Estimates, from a fitted model

# ML-estimated bulk modulus [gigapascals]; ML-estimated highest zone-center phonon frequency [cm-1]; ML-estimated thermal conductivity [W/(m K)]
MgSrGe2O6 100, 890, 3.8
TaIO2 69, 787, 3.3
NiCa 49, 236, 47
MgSi(OH)6 54, 3593, 1.9
Mg0.08Zn0.92Au (Pm-3m) 120, 198, 55
CuNi2As2 120, 283, 20
Ga5Cu6 110, 263, 58
Al2.24Nb1.76 150, 447, 18
ZnSiSb2 59, 354, 13
Lu2S1.2Se1.8 60, 272, 3.4
CsP4S10 12, 653, 1.6
HO3 8, 2857, 2.6
MnGe2O5 170, 808, 5.2
BeFe2O4 190, 834, 10
B0.43C0.57N0.67 34, 2213, 51
Sn2Mg 42, 170, 30